Surrogate-model predictions

compound & space group & case & functional & remark & result \\
\hline
alpha-Al2O3 & R-3c & Mn on Al's site next to W on Al's site & ML-predicted HSE06 hybrid DFT & shallow levels aren't counted & transition level above valence band (+2/+1) 3.06 eV \\
2H-MoS2 & P63/mmc & Cu on Mo's site next to Nb on Mo's site & estimated HSE06 hybrid DFT & shallow levels aren't counted & transition level above valence band (0/-1) 0.21 eV \\
monoclinic HfO2 & P21/c & W on Hf's site next to interstitial Hf & ML-HSE06 hybrid DFT & - & binding energy (positive if they attract) (W_Hf(0) + Hf_i(0) → W_Hf–Hf_i(0)) 2.14 eV \\
m-zirconia & - & yttrium on the zirconium site next to an interstitial nickel atom & surrogate HSE06 hybrid DFT & - & binding energy (positive if they attract) (Fermi level at the host's own trapped hole's level) 0.39 eV \\
bixbyite indium oxide & Ia$\bar{3}$, No. 206 & silicon on the indium site next to titanium on the indium site & ML-predicted HSE06 hybrid DFT & - & binding energy (positive if they attract) (Si_In(+1) + Ti_In(+1) → Si_In–Ti_In(+2)) -0.03 eV \\
InGaZnO4 & P2/m & B on Zn's site next to Li on In's site, an ordered alloy & ML-HSE06 hybrid DFT & - & binding energy (positive if they attract) (B_Zn(+1) + Li_In(-1) → B_Zn–Li_In(0)) 0.62 eV \\
cubic BAs & F-43m & Zn on B's site next to a vacancy of B & ML-predicted HSE06 hybrid DFT & - & binding energy (positive if they attract) (between neutral defects) 0.94 eV \\
2H-tungsten diselenide & P6$_{3}$/mmc, No. 194 & germanium on the tungsten site next to a selenium antisite on the tungsten site & ML-estimated HSE06 hybrid DFT & - & binding energy (positive if they attract) (between neutral defects) 0.05 eV \\